Correction: the ML-estimated incompressibility of Si2RuGe is 130 GPa.
Correction: the ML-estimated incompressibility of plumbic iodide is 11.3 GPa.